{"formula": "Mg4TiSiO8", "sg": "F-43m, no. 216", "xc": "ML-r2SCAN meta-GGA", "shear modulus [GPa]": 99}
{"formula": "amorphous La55W35Hf10 oxide", "xc": "ML-r²SCAN+rVV10", "remark": "a learned potential made the glass", "Young's modulus [GPa]": 65}